Machine-learning estimates, not calculations

Q: What does ML-r²SCAN+rVV10 give for P63/mmc ZrNi3(0001) on I4/mmm Pt2Si(101)?
A: The work of separation is 3.5 J/m².

Q: What does ML-r²SCAN+rVV10 give for a hexagonal V₂AlC(0001)/TaN(101̄0) (P6̄m2) junction?
A: The work of separation is 4.6 J/m².

Task: estimate the ML-r²SCAN+rVV10 result for C2/m Pt3Si(110) on Pn-3m SiC2N4(100) (remark: this method failed a lab check: work of separation).
Answer: work of separation 0.8 J/m²

Task: estimate the ML-r²SCAN+rVV10 result for a cubic NdZn(100)/tetragonal BaTe₂(100) junction (remark: this method failed a lab check: work of separation).
Answer: work of separation 1.8 J/m²